CH6GeI3N3 (P21/c), interstitial N; ML-r2SCAN with HSE06 band edges (remark: further charges may be stable); donor level (+1/0) above Ev: 0.85 eV
tetragonal manganomanganic oxide (P42/mbc), O monovacancy; ML-DD-RSH-CAM (remark: further charges may be stable); donor level (+1/0) above Ev: 1.93 eV
GaAl7O12 (R-3), C on O's site; ML-HSE06 (remark: further charges may be stable); donor level (+1/0) above Ev: 3.14 eV
orthorhombic ZnSiAsP (I212121), Nb at the Si position; ML-HSE06 (remark: further charges may be stable); donor level (+1/0) above Ev: 0.53 eV
orthorhombic Ti2CN4 (Pnma), Ti monovacancy; ML-r2SCAN with HSE06 band edges (remark: further charges may be stable); donor level (+1/0) above Ev: 0.84 eV
cubic Na2PtH6 (Fm-3m), Gd at the Na position; ML-r2SCAN with HSE06 band edges (remark: further charges may be stable; 4f levels left out); donor level (+1/0) above Ev: 4.27 eV
MgSnN2 (I-42d), Sc on Mg's site; ML-r2SCAN with HSE06 band edges (remark: further charges may be stable); donor level (+1/0) above Ev: 2.12 eV
C10H15N9Zn (I222), Zn vacancy; ML-HSE06 (remark: further charges may be stable); donor level (+1/0) above Ev: 0.81 eV
tetragonal sodium carbodiimide (I4/mmm), Dy at the Na position; ML-r2SCAN with HSE06 band edges (remark: further charges may be stable; 4f levels left out); donor level (+1/0) above Ev: 3.26 eV
rhombohedral KLaTe2 (R-3m), Cr at the La position; ML-r2SCAN+rVV10 with HSE06 band edges (remark: further charges may be stable); donor level (+1/0) above Ev: 0.26 eV
tetragonal copper indium disulfide (I-42d), Mg at the Cu position; ML-HSE06 (remark: further charges may be stable); donor level (+1/0) above Ev: 1.17 eV
Ca4NpN4 (C2/m), N on Np's site; ML-r2SCAN with HSE06 band edges (remark: further charges may be stable); donor level (+1/0) above Ev: 0.59 eV